Machine-learning estimates, not calculations

According to ML-predicted DFT-HSE06, the Nb_Mo–Si_S complex in 2H-molybdenum disulfide (P63/mmc) has a pairing energy for Nb_Mo′ + Si_S^{×} + h⁺ -> (Nb_Mo–Si_S)^{×} (positive = bound) of 0.22 eV.
At the ML-estimated DFT-HSE06 level, the S_O–Cl_i complex in quartz-type germanium dioxide shows a pairing energy for Fermi level at the host's own trapped hole's level (positive = bound) of -0.41 eV.